ML-HSE06 + spin-orbit coupling predicts that Al0.9375Ga0.0625As/In0.5Al0.3125Ga0.1875As on InP(001) (remark: this method failed a lab check) has an electron barrier from the first layer into the second of -0.33 eV.
ML-r²SCAN+rVV10 predicts that the CrI3 bilayer (remark: this method failed a lab check) has a work of separation of 0.212 J/m².
ML-r2SCAN predicts that YGaCo3B (space group I4mm) (remark: without LO-TO splitting) has a highest zone-center phonon frequency of 605 cm⁻¹.
ML-r2SCAN gives MgB2Se3S (space group P1) (remark: without LO-TO splitting) a highest zone-center phonon frequency of 677 cm⁻¹.
ML-r2SCAN predicts that YZrRe3Os (space group P63mc) has a shear modulus of 64 GPa.
ML-r²SCAN+U gives Sm3HgO8H3 (space group R3, No. 146) a hole mass of 6.0 m_e.
ML-r²SCAN+rVV10, quasi-harmonic to first order predicts that potassium tetrathiovanadate(V) (K3VS4) (space group Pnma, No. 62) has a mean linear thermal expansion at 300 K by r2SCAN of 28.4 10⁻⁶/K.
ML-r²SCAN+rVV10 gives ZrO2–TiO2–BaO glass (71 mol% ZrO2, 17 mol% TiO2, 12 mol% BaO) (remark: a learned potential made the glass) a Young's modulus of 115 GPa.